Estimates from a network trained on simulations:

[ML-r2SCAN+rVV10 with HSE06 band edges] trigonal La2O3(0001) contacted by Hf(10-10) (remark: this method failed a lab check): n-SBH = 1.11 eV
[ML-r2SCAN+rVV10 with HSE06 band edges] LiI(110) contacted by Pd2Si(0001) (remark: this method failed a lab check): n-SBH = 2.69 eV
[ML-r2SCAN+rVV10 with HSE06 band edges] Fm-3m Ag(110) on Pnma Ca2Si(100) (remark: this method failed a lab check): n-SBH = 0.40 eV
[ML-r2SCAN+rVV10 with HSE06 band edges] Im-3m Mo(100) on P42/nmc ZrO2(101) (remark: this method failed a lab check): n-SBH = 1.52 eV
[ML-r2SCAN+rVV10 with HSE06 band edges] Pm-3n V3Sn(100) on P42/mcm AgTaF6(001), fit 3 (remark: this method failed a lab check): n-SBH = 1.36 eV
[ML-r2SCAN+rVV10 with HSE06 band edges] Rb2Te(111) contacted by Ta(111) (remark: this method failed a lab check): n-SBH = -0.06 eV
[ML-r2SCAN+rVV10 with HSE06 band edges] Nd2O2Se(0001) contacted by Au(110) (remark: this method failed a lab check; 4f levels left out): n-SBH = 1.93 eV
[ML-r2SCAN+rVV10 with HSE06 band edges] As2Se3(010) contacted by Al(100) (remark: this method failed a lab check): n-SBH = 1.07 eV
[ML-r2SCAN+rVV10 with HSE06 band edges] LaOS(110) contacted by Au(111) (remark: this method failed a lab check): n-SBH = 2.26 eV
[ML-r2SCAN+rVV10 with HSE06 band edges] Fm-3m Ag(111) on R-3m Ca3Nb2S8(0001), fit 2 (remark: this method failed a lab check): n-SBH = 0.61 eV
[ML-r2SCAN+rVV10 with HSE06 band edges] P6/mmm TaB2(10-11) on P63mc AlN(10-10) (remark: this method failed a lab check): n-SBH = 2.64 eV
[ML-r2SCAN+rVV10 with HSE06 band edges] Fm-3m PtSn2(111) on F-43m ZnTe(100) (remark: this method failed a lab check): n-SBH = 1.48 eV
[ML-r2SCAN+rVV10 with HSE06 band edges] R-3m PdCoO2(0001) on P21 HfZrO4(001) [ferroelectric hafnia (100)] (remark: this method failed a lab check): n-SBH = 2.06 eV
[ML-r2SCAN+rVV10 with HSE06 band edges] RuGa2(010) contacted by Pm(0001) (remark: this method failed a lab check; 4f levels left out): n-SBH = 0.82 eV
[ML-r2SCAN+rVV10 with HSE06 band edges] AlSb(110) contacted by Hf(0001) (remark: this method failed a lab check): n-SBH = 0.81 eV
[ML-r2SCAN+rVV10 with HSE06 band edges] Im-3m Mo(100) on R-3m B6P(10-11) (remark: this method failed a lab check): n-SBH = 1.33 eV